Crystal; Case; Functional; Heat of solution from its element [eV]
face-centered cubic Ag; Si in dilute solid solution; ML-DFT-r2SCAN; 0.88